# Surrogate-model predictions for materials that may not exist (not first-principles results)

KFr₆HIBr₆ in Cm | ML-r2SCAN+rVV10 | shear modulus μ 4.69 GPa